Surrogate-model predictions

Compound & Theory & Remark & Work of separation W_sep [J/m^2] \\
\hline
P63/mmc Zr2InN(0001) on R-3m Ge4As2Te7(0001) & ML-estimated r²SCAN+rVV10 & this method failed a lab check: work of separation & 2.13 \\
monoclinic TaSe3 (001)/cubic Ni3Ge (110) & ML-estimated r²SCAN+rVV10 & - & 2.5 \\
orthorhombic CaPtO3 (010)/tetragonal ZrO2 (101) & ML-estimated r²SCAN+rVV10 & - & 1.44 \\
cubic Rh (111)/monoclinic SrAl4O7 (100) & ML-estimated r²SCAN+rVV10 & this method failed a lab check: work of separation & 1.01 \\
tetragonal TiAlN2 (001) [rock salt (100)]/tetragonal InGaSb2 (001) [zincblende (100)] & ML-estimated r²SCAN+rVV10 & this method failed a lab check: work of separation & 1.14 \\
cubic SmRh (110)/cubic YB6 (110) & ML-estimated r²SCAN+rVV10 & - & 3.1 \\
rhombohedral PtCoO2 (01-12)/rhombohedral LiPb (01-12) & ML-estimated r²SCAN+rVV10 & - & 1.99 \\
cubic Cs (100)/hexagonal Dy (10-11) & ML-estimated r²SCAN+rVV10 & - & 0.52 \\
I4/mmm TiAl3(101) on Pmn21 TaIrTe4(001) & ML-estimated r²SCAN+rVV10 & - & 1.14 \\
P-3m1 TiTe2(0001) on F-43m BP(111)A & ML-estimated r²SCAN+rVV10 & this method failed a lab check: work of separation & 0.6 \\
W (100) [Im-3m]/cubic RuSi (100) & ML-estimated r²SCAN+rVV10 & this method failed a lab check: work of separation & 4.93 \\
Fd-3m LiZn(110) on P63/mmc BaAgP(10-10) & ML-estimated r²SCAN+rVV10 & this method failed a lab check: work of separation & 0.97 \\
hexagonal NiSb (10-10)/cubic VRh3 (110) & ML-estimated r²SCAN+rVV10 & - & 4.25 \\
Fm-3m Al(100) on F-43m CdTe(100) & ML-estimated r²SCAN+rVV10 & this method failed a lab check: work of separation & 0.9 \\
cubic LaPd3 (110)/hexagonal Mg (10-11) & ML-estimated r²SCAN+rVV10 & - & 2.95 \\
Fm-3m Au(111) on I4/mmm WSi2(101) & ML-estimated r²SCAN+rVV10 & - & 2.35 \\
cubic DyH2 (110)/orthorhombic MoGe2 (001) & ML-estimated r²SCAN+rVV10 & - & 2.12 \\
cubic Ti3InN (100)/hexagonal Zn (0001) & ML-estimated r²SCAN+rVV10 & - & 2.28 \\
cubic Li (100)/tetragonal Nb3Si2 (100) & ML-estimated r²SCAN+rVV10 & - & 2.28 \\
cubic SrHg (100)/tetragonal ZnIn2Se4 (100) & ML-estimated r²SCAN+rVV10 & this method failed a lab check: work of separation & 1.8 \\
cubic Ta (111)/trigonal TiSe2 (0001) & ML-estimated r²SCAN+rVV10 & - & 2.29 \\
Fd-3m LiZn(100) on C2/m TiO(20-1) & ML-estimated r²SCAN+rVV10 & - & 2.02 \\
hexagonal HfB2 (0001)/trigonal Ge2As2Te5 (0001) & ML-estimated r²SCAN+rVV10 & this method failed a lab check: work of separation & 2.29 \\
tetragonal Pt3Ge (101)/hexagonal LaZn5 (11-21) & ML-estimated r²SCAN+rVV10 & - & 3.42 \\
film of Ru (0001) on ZrSi (210) & ML-estimated r²SCAN+rVV10 & this method has passed no lab check, and failed one on pairs that react & 4.05 \\
hexagonal Tm (0001)/orthorhombic W2C (101) & ML-estimated r²SCAN+rVV10 & - & 4.3 \\
orthorhombic LaAsTe (001)/cubic HfO2 (110) & ML-estimated r²SCAN+rVV10 & - & 1.17 \\
cubic Al (100)/orthorhombic Ru5Si3 (100) & ML-estimated r²SCAN+rVV10 & - & 4.11 \\
tetragonal TiAl (101)/orthorhombic Y3GaO6 (110) & ML-estimated r²SCAN+rVV10 & this method failed a lab check: work of separation & 1.3 \\
cubic LaB6 (111)/cubic Rb2Se (111) & ML-estimated r²SCAN+rVV10 & this method failed a lab check: work of separation & 0.8 \\
cubic MgAu (110)/orthorhombic Co2Si (100) & ML-estimated r²SCAN+rVV10 & - & 2.8 \\
hexagonal LaCu2 (10-11)/cubic LiBr (100) & ML-estimated r²SCAN+rVV10 & this method failed a lab check: work of separation & 0.44 \\